Approximate values from a learned model for real and hypothetical materials.

We ran ML-r2SCAN meta-GGA on a UNi$_4$Ru(111) slab [F$\bar{4}$3m, #216] and found that its surface energy γ is 2.2 J m-2. When the (130) surface of KGa2F7 [Cmmm] is calculated with ML-r2SCAN meta-GGA, the surface energy γ is 0.5 J m-2. When the (12-32) surface of Ga2Se3 [R-3c] is calculated with ML-r2SCAN meta-GGA, the surface energy γ is 0.1 J m-2. We ran ML-r2SCAN+rVV10 on a Ca$_3$Mg$_2$As$_2$S$_2$(11$\bar{2}$3) slab [R$\bar{3}$m, #166] and found that its surface energy γ is 0.7 J m-2.